Learned estimates of DFT results for real and hypothetical materials (not first-principles results)

[ML-r2SCAN+rVV10, without spin-orbit coupling, over all directions] CaZnS₂ (space group R3̄m): mean electron mass = 0.43 m_e
[ML-r2SCAN+rVV10] Sn5S2I6 (space group C2/m): mean electron mass = 0.39 m_e
[ML-r2SCAN+rVV10] Cs₃K₃BiSe₁₃ (space group Cmme): mean electron mass = 1.99 m_e
[ML-r²SCAN] Fr₂Ga₂As₂S₇ (space group Imm2): mean electron mass = 1.13 m_e
[ML-r²SCAN] EuIn₂Se₂S₂ (space group Cccm): mean electron mass = 0.39 m_e
[ML-r²SCAN] CaSm2SiO6 (space group C2/c): mean electron mass = 1.26 m_e
[ML-r²SCAN] Ca2SnGeS4 (space group Pna21): mean electron mass = 0.39 m_e
[ML-r²SCAN] KBaYB6O12 (space group R3): mean electron mass = 0.60 m_e